Neural-network predictions:

With ML-r2SCAN+rVV10, we obtain for Vac(O)^{0} in double perovskite Ba2DyNbO6 (O-rich) a formation energy of 6.82 eV.